Calculated results with some random noise added

## C (space group Fd-3m), O on C's site
approximate HSE06 results
transition level above valence band (0/-1): 4.01 eV

## zinc-blende GaP (space group F-43m), Mg–vacancy complex (MgGa–VP)
approximate HSE06 results
transition level above valence band (0/-1): 1.42 eV

## HfSiO4 (space group I41/amd), P on Si's site
approximate HSE06 results
transition level above valence band (+1/-1): 6.13 eV

## 4H-SiC (space group P63mc), interstitial C
approximate HSE06 results
transition level above valence band (-1/-2): 2.92 eV

## baddeleyite-type HfO2, S–F complex (S_O–F_i)
approximate HSE06 results
remark: S_O–F_i(+3) can rearrange into a lower defect; S_O–F_i can rearrange into a lower defect; the host may rearrange around S_O–F_i(+3)
transition level above valence band (+3/+2): 1.43 eV

## hexagonal GaN, Ca–Fe complex (CaGa–FeGa)
approximate HSE06 results
transition level above valence band (0/-1): 0.71 eV

## m-ZrO2, Ge–F complex (Ge_Zr–F_i)
approximate HSE06 results
remark: Ge_Zr–F_i(+2) can rearrange into a lower defect; Ge_Zr–F_i can rearrange into a lower defect; the host may rearrange around Ge_Zr–F_i(+2)
transition level above valence band (+2/0): 0.45 eV

## corundum (Al2O3), Hf–Y complex (HfAl–YAl)
approximate HSE06 results
transition level above valence band (+1/0): 6.45 eV

## β-Ga2O3 (space group C2/m), In–N complex (InGa–NO)
approximate HSE06 results
remark: In_Ga–N_O(+5) can rearrange into a lower defect; the host may rearrange around In_Ga–N_O(+5); In_Ga–N_O(+5) may not be converged; In_Ga–N_O(+4) can rearrange into a lower defect; In_Ga–N_O(+4) has rearranged away from the named sites; In_Ga–N_O(+4) may not be converged; the host may rearrange around In_Ga–N_O(+4)
transition level above valence band (+5/+4): 0.73 eV

## h-BN (space group P63/mmc), Be–vacancy complex (BeB–VB)
approximate HSE06 results
remark: Be_B–v_B(-3) may not be converged; Be_B–v_B can rearrange into a lower defect
transition level above valence band (-2/-3): 3.85 eV

## α-quartz SiO2, Mg–S complex (MgSi–SO)
approximate HSE06 results
transition level above valence band (+2/0): 2.42 eV

## HfZrO4 (space group Pc), Si on Hf's site next to W on Hf's site, an ordered alloy
approximate HSE06 results
remark: some electrons of Si_Hf–W_Hf(-3) may be the host's own; some electrons of Si_Hf–W_Hf(-6) may be the host's own; Si_Hf–W_Hf(-6) may not be converged; the host may rearrange around Si_Hf–W_Hf(-6)
transition level above valence band (-3/-6): 5.45 eV

## diamond cubic Si (space group Fd-3m), Zn–Cr complex (Zn_Si–Cr_i)
approximate HSE06 results
transition level above valence band (0/-1): 0.84 eV